Surrogate-model predictions (not simulated directly):

Tm2Ru2Sb [P-3]
functional: ML-r2SCAN meta-GGA
shear elastic modulus: 43.3 GPa

NaBiMoO8S [I-4]
functional: ML-r2SCAN meta-GGA
shear elastic modulus: 29.9 GPa